Compound  Space group  System  Method  Remark  Result
monoclinic MgSnNb$_{2}$O$_{8}$  C2/m, #12  -  ML-HSE06, on the structure from r2SCAN+U  -  electronic dielectric constant 3.77
rhombohedral Ra$_{3}$MnO$_{4}$(PO$_{4}$)  R3m, #160  -  ML-DFT-HSE06  -  enthalpy of formation -2.50 eV per atom
BSbO3  C2/c  -  ML-r2SCAN+U  -  shear modulus G 27.7 GPa
orthorhombic Na$_{2}$CuO$_{2}$  Cmc2$_{1}$, #36  (1 1 0)-oriented surface  ML-r2SCAN+U+rVV10  -  surface energy γ 0.78 J m⁻²
orthorhombic MgGeAsP  I2$_{1}$2$_{1}$2$_{1}$, #24  -  ML-r2SCAN+rVV10  -  effective mass of holes 0.42 m₀
Cs2LiPO4  I4/mmm  -  ML-DFT-HSE06  -  electronic dielectric constant 2.60
HfZrSnO6  #25  -  ML-DFT-HSE06  -  electronic dielectric constant 4.10
tetragonal Zn$_{8}$Ni$_{4}$AgPdRh$_{2}$  P4/mmm, #123  (1 1 0)-oriented surface  ML-DFT-r2SCAN  -  surface energy γ 1.59 J m⁻²
tetragonal Sr$_{2}$AlO$_{4}$  I4/mmm, #139  Sr_Al + Al_Sr antisite pair, charge: 0  ML-DFT-r2SCAN  -  defect formation energy E$_{form}$ of a closely spaced antisite pair 4.69 eV
amorphous Hf54Zr46 oxynitride with 35% N  -  -  ML-r2SCAN with HSE06's shift  a learned potential made the glass; this method failed a lab check  estimated Tauc-plot optical bandgap 3.36 eV
glassy (In$_{2}$O$_{3}$)$_{0.515}$(SiO$_{2}$)$_{0.485}$  -  -  ML-r2SCAN with HSE06's shift  a learned potential made the glass; this method failed a lab check  estimated Tauc-plot optical bandgap 2.95 eV
triclinic Li$_{2}$Cr$_{2}$O$_{7}$  P$\bar{1}$, #2  -  ML-DFT-r2SCAN  -  electronic dielectric constant 3.37
triclinic ordered Sr$_{0.5}$Ca$_{0.5}$Ge$_{0.5}$Si$_{0.5}$O$_{2}$I  P$\bar{1}$, #2  -  ML-DFT-r2SCAN  -  shear modulus G 13.4 GPa
cubic ordered Mg$_{1.875}$Cd$_{0.125}$C  F$\bar{4}$3m, #216  -  ML-r2SCANh  -  enthalpy of formation 0.19 eV per atom
orthorhombic BaSrPdPt  Amm2, #38  neutral platinum monovacancy, μ_Pt at the Pt-rich limit  ML-DFT-r2SCAN  -  formation enthalpy 1.34 eV
MgCdSe2  P3m1  Ge on Cd's site  ML-DFT-HSE06  further charges may be stable  trap level E$_{t}$ − E$_{v}$ (+/0) 1.21 eV